KBiCdCl6 [P-31c] | ML-r²SCAN | electronic dielectric permittivity ε_el (r2SCAN meta-GGA) 3.02
CsAu2VO4 (cesium gold vanadium oxide) [#122] | ML-r²SCAN | high-frequency dielectric constant 4.16
AlCaO8P2Pb [#12] | ML-HSE | high-frequency dielectric constant 3.09
BrCdCl6I4Tl3 [#166] | ML-r²SCAN | electronic dielectric permittivity ε_el (r2SCAN meta-GGA) 4.42